Estimates, from a fitted model

For each compound: ML-estimated highest phonon frequency [cm-1]; ML-estimated coefficient of thermal expansion [ppm/K]; ML-estimated thermal conductivity [W m⁻¹ K⁻¹]
HgNa<sub>4</sub>Sb<sub>2</sub> is 230, 28.4, 1.2
CoAu<sub>2</sub>F<sub>8</sub> (C2/c) is 620, 22.7, 1.7
Cu<sub>9</sub>Ni<sub>9</sub>S<sub>16</sub> is 360, 11.1, 5.6
SiBiS is 550, 13.5, 3.0
EuHSeO5 is 1600, 11.8, 2.7
GeMo is 300, 9.5, 10
InP<sub>0.83</sub>Sb<sub>0.17</sub> is 320, 4.7, 10
IV2O4 is 890, 14.4, 2.7
CoNaAsO<sub>4</sub> is 900, 15.4, 2.8
RuNb<sub>3</sub>Tb<sub>2</sub>O<sub>12</sub> is 860, 6.6, 1.9
Sc<sub>1.99</sub>Fe<sub>0.01</sub>TiO<sub>5</sub> is 770, 8.2, 6.7
PtCs<sub>2</sub>O<sub>2</sub> is 540, 21.8, 1.6
Ca<sub>0.8</sub>Sr<sub>0.2</sub>F<sub>2</sub> (Fm-3m) is 370, 19.8, 4.5
CS<sub>1.96</sub>O<sub>0.04</sub> is 1700, 29.6, 4.2
K<sub>2</sub>CuW<sub>2</sub>O<sub>8</sub> is 980, 15.6, 2.2
Nb<sub>3</sub>FeS<sub>10</sub> is 470, 11.0, 2.4
La<sub>0.98</sub>Tb<sub>0.02</sub>H<sub>1.9</sub> is 1000, 13.2, 27
NbCrDy<sub>2</sub>O<sub>7</sub> (Fd-3m) is 820, 8.0, 1.8
GdCr<sub>3</sub>As<sub>4</sub>O<sub>12</sub> is 840, 12.5, 2.2
CuGa<sub>0.7</sub>Sc<sub>0.3</sub>O<sub>2</sub> is 750, 6.8, 3.8
VLiCs<sub>2</sub>Te<sub>4</sub> is 400, 29.3, 0.65
NaSmSiMo<sub>2</sub>O<sub>10</sub> is 1000, 9.9, 2.2
Mo<sub>1.43</sub>W<sub>0.57</sub>Se<sub>4</sub> is 350, 8.6, 24
MgB<sub>2</sub>N is 1400, 7.8, 29
ordered Al<sub>0.6</sub>Ga<sub>0.4</sub>Sb is 330, 5.2, 16
EuPRh is 320, 12.1, 9
Sr6Nd2Ti4O17 is 780, 10.4, 2.0
TiH<sub>2</sub>SeO<sub>5</sub> is 2100, 18.8, 1.7
Cu<sub>6</sub>Ca<sub>3</sub>Li<sub>4</sub>S<sub>3</sub>O<sub>20</sub> is 1200, 11.5, 2.3
NiMnEu<sub>2</sub>O<sub>6</sub> is 630, 9.7, 3.4
MgBe2S3 (Cmc21) is 580, 7.2, 12
CsAuGe<sub>2</sub> is 300, 23.7, 1.0